Machine-learning estimates, not calculations

crystal  method  remark  result
Pnnm CuSe2(010) on Fm-3m CaO(100)  ML-predicted r²SCAN+rVV10  this method failed a lab check: work of separation  work per unit area to separate the interface into two free surfaces 0.41 J/m2
Pm-3m Ca3PN(110) on Pm-3m CsPbBr3(110)  ML-predicted r²SCAN+rVV10  -  work per unit area to separate the interface into two free surfaces 0.64 J/m2
Fm-3m Pt(110) on P63/mmc MoSe2(0001)  ML-predicted r²SCAN+rVV10  this method failed a lab check: work of separation  work per unit area to separate the interface into two free surfaces 1.61 J/m2
trigonal Ag2F(01-11) on a B2 TiTc(100) substrate  ML-predicted r²SCAN+rVV10  -  work per unit area to separate the interface into two free surfaces 3.02 J/m2
hexagonal Hf5Si3(10-10) on a cubic Nb3Sn(100) substrate  ML-predicted r²SCAN+rVV10  -  work per unit area to separate the interface into two free surfaces 3.86 J/m2
Ce(001) bonded to OsB2(210) (ruthenium diboride type)  ML-predicted r²SCAN+rVV10  this method has passed no lab check, and failed one on pairs that react  reversible work per unit area to separate the interface into two free surfaces 3.8 J/m2
MAX-phase Ti2GaN(0001) on an orthorhombic SrCO3(101) substrate  ML-predicted r²SCAN+rVV10  this method failed a lab check: work of separation  work per unit area to separate the interface into two free surfaces 1.17 J/m2